Machine-learning estimates, not calculations

Compound	Symmetry	System	Method	Remark	Result
m-HfO2	-	N at an interstitial site directly beside As occupying one Hf site	estimated HSE06	-	neutral binding energy 2.29 eV
α-Al2O3	-	Li interstitial next to N at a site normally held by O	ML-HSE06	-	binding energy of the pair in charge state +2 -0.17 eV
SiC	P63mc	Cr_Si–V_Si complex [0], 4H	estimated r2SCAN	-	migration barrier 5.35 eV
Ga2O3	-	Se_O with a neighbouring V_O with charge +2, β-phase	surrogate HSE06	-	hopping barrier for long-range diffusion 2.41 eV
alpha-quartz SiO2	-	Hf_Si-Se_O pair	surrogate HSE06	shallow levels aren't counted	transition level above valence band (+2/+1) 1.34 eV
diamond cubic Si	Fd-3m	Sb in place of one Si atom beside Ag replacing a Si atom	ML-estimated HSE06	shallow levels aren't counted	E(0/-1) − E_VBM 0.79 eV
monoclinic ZrO2	-	complex of barium at a zirconium site and tellurium replacing an oxygen atom	ML-HSE06	shallow levels aren't counted	+4/+2 level relative to the VBM 1.32 eV